According to ML-hybrid DFT (HSE06), the (001) facet of Y$_{3}$InGe$_{2}$Se$_{2}$S$_{6}$ (P$\bar{1}$) (from the bulk band edges) has an ionization potential (IP) of 5.63 eV.
At the ML-DFT (r2SCAN) level, the (100) facet of GaAsO$_{4}$ (I$\bar{4}$) (from the bulk band edges) shows an ionization potential (IP) of 10.33 eV.
At the ML-hybrid DFT (HSE06) level, the (001) surface of BaSi(NbO4)2 (P-1) (from the bulk band edges) shows an ionization potential (IP) of 7.34 eV.
According to ML-hybrid DFT (HSE06), the (0001) facet of Mn$_{3}$Sb$_{6}$O$_{11}$ (P$\bar{3}$m1) (from the bulk band edges) has an ionization potential (IP) of 4.85 eV.